ML estimates (not first-principles results).

| Formula | Functional | Remark | Result |
|---|---|---|---|
| TiNi$_2$Ga/O-terminated diamond(111) metal-semiconductor junction | ML-r2SCAN with HSE06 band edges | this method failed a lab check | Schottky barrier height for electrons 3.51 eV |
| interface between Ti$_{0.6}$Nb$_{0.4}$O$_{2.2}$ and 4H-SiC | ML-r2SCAN with hybrid band edges | a learned potential made the glass; this method failed a lab check | conduction band offset E$_c$(insulator) − E$_c$(semiconductor) -0.29 eV |